Estimates for ideal, clean interfaces

{"formula": "P-6m2 NbN(10-10) on P4/mmm FePt(001)", "xc": "surrogate r2SCAN+rVV10", "work per unit area to separate the interface into two free surfaces [J m-2]": 3.46}